Predictions of a model fitted to DFT for possibly hypothetical materials (not simulated directly):

| crystal | theory | remark | valence-band offset (first layer minus the second layer) [eV] |
|---|---|---|---|
| Ge/InxGa1−xAs (x = 0.125) heterojunction on Ge0.9Sn0.1(001) | ML-HSE06 + SOC | this method failed a lab check | 0.5 |
| InxGa1−xAs (x = 0.6875)/Al0.0625Ga0.9375As0.5Sb0.5 heterojunction on InP(001) | ML-HSE06 + SOC | this method failed a lab check | -0.3 |
| MgTe/CdSe0.125Te0.875 on CdTe(001) | ML-HSE06 + SOC | this method failed a lab check | -0.6 |
| Si1−xGex (x = 0.1875)/GaAs heterojunction on Ge(001) | ML-HSE06 + SOC | this method failed a lab check | 0.0 |
| In0.6875Ga0.3125As/Hg0.3125Zn0.6875Se on InP(001) | ML-HSE06 + SOC | this method failed a lab check | 0.6 |
| ZnxCd1−xSe (x = 0.375)/GaAs1−xSbx (x = 0.9375) heterojunction on InP(001) | ML-HSE06 + SOC | this method failed a lab check | -1.6 |
| Si0.6875Ge0.25Sn0.0625/AlAs1−xSbx (x = 0.25) heterojunction on GaAs(001) | ML-HSE06 + SOC | this method failed a lab check | 0.2 |
| InSb/Zn0.5Cd0.1875Mg0.3125Te heterojunction on InAs0.375Sb0.625(001) | ML-HSE06 + SOC | this method failed a lab check | 1.0 |
| In0.6875Al0.3125As0.8125P0.1875/In0.5Al0.1875Ga0.3125As heterojunction on InP(110) | ML-HSE06 + SOC | this method failed a lab check | -0.1 |
| In0.0625Al0.9375P/Al0.625Ga0.375As0.4375Sb0.5625 on GaAs(001) | ML-HSE06 + SOC | this method failed a lab check | -1.4 |
| In0.1875Al0.4375Ga0.375As0.8125P0.1875/Al0.625Ga0.375As0.4375Sb0.5625 heterojunction on InP(001) | ML-HSE06 + SOC | this method failed a lab check | -0.4 |
| AlxGa1−xN (x = 0.4375)/InxAl1−xN (x = 0.125) heterojunction on ZnO(0001) | ML-HSE06 + SOC | this method failed a lab check | 0.2 |
| Al0.125Ga0.875As0.625P0.375/CdSe1−xTex (x = 0.3125) heterojunction on ZnTe(001) | ML-HSE06 + SOC | this method failed a lab check | 0.5 |
| HgxZn1−xS (x = 0.375)/In0.125Ga0.875As0.8125P0.1875 heterojunction on Si(001) | ML-HSE06 + SOC | this method failed a lab check | -1.1 |
| Al0.9375Ga0.0625As0.9375Sb0.0625/Si1−xSnx (x = 0.0625) heterojunction on GaAs(110) | ML-HSE06 + SOC | this method failed a lab check | -0.4 |
| GaAs0.75P0.25/Al0.375Ga0.625Sb on Zn0.125Cd0.875Se(001) | ML-HSE06 + SOC | this method failed a lab check | -0.3 |
| AlAs1−xSbx (x = 0.3125)/CdxMg1−xS (x = 0.875) heterojunction on InP(001) | ML-HSE06 + SOC | this method failed a lab check | 1.5 |
| AlSb/In0.375Al0.375Ga0.25As0.5Sb0.5 on In0.25Al0.75Sb(001) | ML-HSE06 + SOC | this method failed a lab check | -0.1 |
| Si1−xSnx (x = 0.125)/Si1−xGex (x = 0.09375) heterojunction on Ge(001) | ML-HSE06 + SOC | this method failed a lab check | 0.1 |
| ZnxCd1−xSe (x = 0.4375)/In0.5Al0.4375Ga0.0625As0.4375Sb0.5625 heterojunction on AlSb(110) | ML-HSE06 + SOC | this method failed a lab check | -1.0 |
| ZnS0.875Te0.125/ZnSe0.9375Te0.0625 on Ge(110) | ML-HSE06 + SOC | this method failed a lab check | -0.1 |
| GaAs0.6875P0.3125/ZnSe on GaAs(001) | ML-HSE06 + SOC | this method failed a lab check | 0.8 |
| AlAs/Al0.5Ga0.5As0.375Sb0.625 heterojunction on GaAs(110) | ML-HSE06 + SOC | this method failed a lab check | -1.2 |
| In0.125Al0.875P/GaAs0.125P0.875 on Ge(001) | ML-HSE06 + SOC | this method failed a lab check | -0.6 |